These calculated values have been blurred a little, so none is exact

crystal & space group & case & method & remark & result \\
\hline
baddeleyite (zirconia) & - & Sr atom occupying a Zr lattice site paired with a Ca atom occupying a Zr lattice site & approximate HSE06 & the host may rearrange around Ca_Zr–Sr_Zr(+1); a lower state of Ca_Zr–Sr_Zr(+1) may be missing; the host may rearrange around Ca_Zr–Sr_Zr(0) & (0/+) donor level above the valence band 0.73 eV \\
zinc-blende indium phosphide & F-43m & Sn atom occupying an In lattice site paired with antisite P on the In sublattice & approximate HSE06 & - & (+/2+) double donor level above the valence band 1 eV \\